None of the values below was calculated or measured; each is a machine-learned estimate of what the named method would yield. Some random noise has been added.

Modelling one Ta atom in place of a host Ge atom paired with an extra Li atom between lattice sites at nearest-neighbour distance in germanium with ML-estimated HSE06, one finds that the neutral binding energy (referenced to the two isolated neutral defects, positive if pairing is favoured) is 1.0 eV.
The ML-estimated r2SCAN number for the relaxed film-substrate work of separation of a film of CoAl(110) on baddeleyite-type ZrO2(-111) with N at an areal density of 5.3 nm^-2 at the interface (remark: not checked against measurements) is 0.92 J/m2.
Next is the PtGe2/Ge(111) interface with the Fe interstitial (remark: an idealized interface), where ML-estimated r2SCAN puts the best-site segregation energy (interface minus semiconductor interior) at -2.41 eV.
For the relaxed interfacial work of separation of a film of TiN(001) on FeB-type TiSi(210) with C at a dose of 8.2e14 cm^-2 at the interface (remark: this method has passed no lab check, and failed one on pairs that react), ML-estimated r2SCAN+rVV10 yields about 1.4 J/m2.
In the case of an interface between Mo8P5 and Si(111) containing one Zn atom in an interstitial position (remark: an idealized interface), the interfacial dopant segregation energy from ML-estimated r2SCAN is -2.2 eV.
Result for a single F interstitial paired with a single Li interstitial at nearest-neighbour distance in hexagonal La2O3, ML-estimated HSE06 level, binding energy (energy released when two neutral defects form a neutral pair): 4.13 eV.
Next is a single Na interstitial sitting between the amorphous Al2Mg2O5 film and the Si(001) surface (remark: an idealized interface; a learned potential made the glass), where ML-estimated r2SCAN puts the segregation energy (dopant energy at the best interface site minus that inside the semiconductor) at about -2.8 eV.
For the Zr-on-Ge substitution with Ta on the Ge sublattice as its nearest neighbour in Ge, the binding energy (neutral pair relative to its separate neutral parts, positive if bound) at the ML-estimated HSE06 level of theory is 1.96 eV.
System: an interstitial F atom held at the vacancy-dopant cluster Be2V in germanium (remark: all defects neutral); functional: ML-estimated HSE06; interstitial trapping energy: 3.4 eV.
